Calculated results with some random noise added

crystal  system  functional  remark  transition level above valence band (-1/-2) [eV]
monoclinic hafnium dioxide  In_Hf–Si_Hf  approximate HSE  some electrons of In_Hf–Si_Hf(-2) may be the host's own  4.45